ML-r2SCAN, quasi-harmonic to first order predicts that tetragonal Sr₂₁La₃Mg₈Al₈ [P4₂/mmc] has a mean linear thermal expansion coefficient at 300 K from r2SCAN of 16.8 10⁻⁶/K.
ML-r2SCAN+rVV10, quasi-harmonic to first order predicts that orthorhombic AuGeAsTe [Pca2₁] has a mean linear thermal expansion coefficient at 300 K from r2SCAN of 9.7 10⁻⁶/K.
ML-r2SCAN, quasi-harmonic to first order gives CaAuCu [Cmcm] a mean linear thermal expansion coefficient at 300 K from r2SCAN of 18.1 10⁻⁶/K.
ML-r2SCAN meta-GGA gives tetragonal Ta₃GaC₂ [P4₂/ncm] a direction-averaged coefficient of linear thermal expansion (CLTE) at 300 K of 6.1 10⁻⁶/K.
ML-r2SCAN, quasi-harmonic to first order gives SiSe2SO9 [P21] a mean linear thermal expansion coefficient at 300 K from r2SCAN of 15.1 10⁻⁶/K.
ML-r2SCAN meta-GGA predicts that hexagonal Zr₉Mn₁₀As₆C [P6₃/mcm] has a direction-averaged coefficient of linear thermal expansion (CLTE) at 300 K of 10.9 10⁻⁶/K.
ML-r2SCAN+U gives monoclinic Cu₂RuO₄ [P2/m] a direction-averaged coefficient of linear thermal expansion (CLTE) at 300 K of 6.8 10⁻⁶/K.
ML-r2SCAN, quasi-harmonic to first order predicts that tetragonal Ba₆MgZn [I4/mmm] has a mean linear thermal expansion coefficient at 300 K from r2SCAN of 20.5 10⁻⁶/K.